# Machine-learning estimates (not simulated directly)

ML-r²SCAN run on Y2NiEr4 (space group C2/m, No. 12) finished: permittivity at 633 nm (ε1) = -1.6
ML-r²SCAN run on CaHfIr2 (space group P4/mmm, No. 123) finished: permittivity at 633 nm (ε1) = -6.8
ML-r²SCAN run on YZr2Co9 (space group R-3m, No. 166) finished: permittivity at 633 nm (ε1) = -3.8
ML-r²SCAN run on ErAgSn (space group P63mc) finished: permittivity at 633 nm (ε1) = 12.3
ML-r²SCAN run on Fe6CO2N2 (space group C2/m, No. 12) finished: permittivity at 633 nm (ε1) = 1.9
ML-r²SCAN run on Y2Ti3Ga2 (space group C2/m, No. 12) finished: permittivity at 633 nm (ε1) = 1.6
ML-r²SCAN run on La2Hf2Sn2N (space group I4/mmm, No. 139) finished: permittivity at 633 nm (ε1) = 4.8
ML-r²SCAN run on Ba3Ti2Mg9 (space group C2/m, No. 12) finished: permittivity at 633 nm (ε1) = -7.3
ML-r²SCAN run on ZrAs3 (space group Pmmn, No. 59) finished: permittivity at 633 nm (ε1) = 10.8
ML-r²SCAN run on Y6Rh2Zn (space group Immm) finished: permittivity at 633 nm (ε1) = -2.1
ML-r²SCAN run on Mg2AgIn3 (space group P63/mmc) finished: permittivity at 633 nm (ε1) = -31.7
ML-r²SCAN run on Ba4In7Sn4GePd4 (space group R3m, No. 160) finished: permittivity at 633 nm (ε1) = -3.5
ML-r²SCAN run on K2Cd17 (space group R-3m, No. 166) finished: permittivity at 633 nm (ε1) = -21.6
ML-r²SCAN run on BaVCu (space group Pnma, No. 62) finished: permittivity at 633 nm (ε1) = 0.3
ML-r²SCAN run on La2Si3Ni4P22Rh3 (space group P-4m2, No. 115) finished: permittivity at 633 nm (ε1) = 16.5
ML-r²SCAN run on La2MgPd3Si4 (space group P-4m2, No. 115) finished: permittivity at 633 nm (ε1) = 1.6